Surrogate-model predictions

## Im-3m Ra(110) on Pnma Ni3B(010)
ML-predicted r2SCAN+rVV10 results
work of interfacial separation: 2.36 J/m2

## I41md NbAs(001) on Fm-3m InTe(100)
ML-predicted r2SCAN+rVV10 results
work of interfacial separation: 2.61 J/m2

## Sc5Si3(10-10)/AlInP2(100) [zincblende (110)] stack
ML-predicted r2SCAN+rVV10 results
remark: this method failed a lab check: work of separation
work of interfacial separation: 2.19 J/m2

## Ag(100)/Ba2ZrO4(001) stack
ML-predicted r2SCAN+rVV10 results
remark: this method failed a lab check: work of separation
work of interfacial separation: 0.73 J/m2